Learned estimates of DFT results for real and hypothetical materials (not first-principles results):

calcium titanium aluminum oxide (Ca3TiAl9O20) in P-1, Ca_Ti + Ti_Ca antisite pair, charge: 0 by ML-r2SCAN meta-GGA => close anti-site pair energy 2.07 eV
potassium sodium beryllium oxide (K2Na4Be2O5) in P42/mnm, Li on the Be site (Li(Be)) by ML-HSE06 hybrid DFT (remark: further charges may be stable) => (0/-) charge transition level above the VBM 1.20 eV
silver bismuth telluride (AgBiTe2) in R-3m by ML-r2SCAN meta-GGA => mean linear CTE at 300 K 22.8 ppm/°C
rubidium ruthenium fluoride (RbRuF6) in R-3, (0001) slab, from the bulk band edges by ML-HSE06 hybrid DFT => VBM depth below vacuum 9.41 eV
Ti3GeO8 in C222, Mg on the Ti site (Mg(Ti)), at the allowed chemical potentials that minimize its formation energy by ML-r2SCAN with HSE06 band edges (remark: further charges may be stable) => defect formation energy with EF halfway between the VBM and CBM 1.60 eV
V2Co4ZnSn intermetallic in R-3m, (11-23) slab by ML-r2SCAN meta-GGA => γ_surf 2.36 J/m^2
amorphous Si84Mg16 oxide by an ML model of a learned potential => dens. 2.27 g/cm3
TaFeGe in Pnma, (010) surface by ML-r2SCAN+rVV10 => electron work function 4.52 eV
glassy Al–Sr–Zr–O–N (30.2 at.% Al, 5.7 at.% Sr, 4.9 at.% Zr, 55.6 at.% O and 3.5 at.% N) by ML-r2SCAN+rVV10 (remark: a learned potential made the glass) => Young's modulus (Y) 124 GPa
Hg12GaBi3 in P4/mmm by ML-r2SCAN meta-GGA => estimated bandgap energy 0.00 eV
TiAl (101)/calcite-type MgCO3 (10−14) stack by ML-r2SCAN+rVV10 (remark: this method failed a lab check) => work of separation 0.64 J/m^2
HfCo2Al5 in I4/mmm, (110) surface by ML-r2SCAN meta-GGA => γ_surf 2.00 J/m^2
Co2TiO4 in Fddd by ML-HSE06 hybrid DFT => estimated bandgap energy 3.36 eV
amorphous Ge47S37In16 oxide by ML-r2SCAN+rVV10 (remark: a learned potential made the glass) => Young's modulus (Y) 51.4 GPa
1L-phosphorene in contact with Cd (10-10) by ML-r2SCAN+rVV10 with HSE06 band edges (remark: this method failed a lab check) => n-type SBH 0.32 eV
CdGeN2 in Pna21, Tm on Cd's site by ML-r2SCAN with HSE06 band edges (remark: further charges may be stable; 4f levels left out) => (+/0) charge transition level above the VBM 2.21 eV
AgSbSe2 in P-421m by ML-r2SCAN+rVV10 => B0 40.4 GPa
amorphous Ga81Al19 oxynitride with 34% N by ML-HSE06 hybrid DFT (remark: a learned potential made the glass) => estimated bandgap with tail states 3.26 eV
tungsten carbide (WC) in P-6m2, C vacancy hopping, path: the easiest by ML-r2SCAN on a learned potential's paths => migration energy barrier 3.82 eV
B in Al at 700 K by ML-r2SCAN meta-GGA => segregation free energy at grain boundaries (ΔF_seg) -0.78 eV
RhSb2O6 in P42/mnm by ML-r2SCAN meta-GGA => modulus of rigidity (G) 87 GPa
lithium titanium oxide (Li2Ti6O13) in C2/m, Cl on the O site (Cl(O)), at the allowed chemical potentials that minimize its formation energy by ML-r2SCAN with HSE06 band edges (remark: further charges may be stable) => defect formation energy with EF halfway between the VBM and CBM 0.18 eV
C14H8AgN3O3 in P-1, F on the O site (F(O)) by ML-r2SCAN with HSE06 band edges (remark: further charges may be stable) => (+/0) charge transition level above the VBM 0.72 eV
lanthanum beryllium gallium oxide (La2BeGa2O7) in P-421m by ML-r2SCAN meta-GGA => average electron effective mass 0.49 m_e
Au5SnSi in P4/mmm by ML-r2SCAN meta-GGA => bare plasma frequency ωpl 6.57 eV
BaTa/a-HfO2 by ML-r2SCAN meta-GGA (remark: a learned potential made the glass; this method failed a lab check) => EWF 3.26 eV
lithium silver chloride (Li2AgCl3) in Pnma by ML-r2SCAN+rVV10 (remark: without LO-TO splitting) => highest-frequency Γ mode without LO–TO splitting 362 cm^-1
amorphous Al40Hf35Si25 oxide by ML-r2SCAN+rVV10 (remark: a learned potential made the glass) => energy of formation -3.32 eV atom⁻¹
CaTh2P6Au3 (11-21) in P6/mmm by ML-r2SCAN meta-GGA => γ_surf 0.76 J/m^2
Al0.3125In0.6875As/Ga0.75Al0.25Sb heterojunction, pseudomorphic on InP(001) by ML-HSE06 with spin–orbit coupling (remark: this method failed a lab check) => hole barrier from the first layer into the second layer -0.88 eV
1L-SnSe in contact with Au (100) by ML-r2SCAN+rVV10 with HSE06 band edges (remark: this method failed a lab check) => n-type SBH 0.85 eV
GaBO3 (10-14) with a MnIr (101) overlayer by ML-r2SCAN+rVV10 (remark: this method failed a lab check) => work of separation 1.35 J/m^2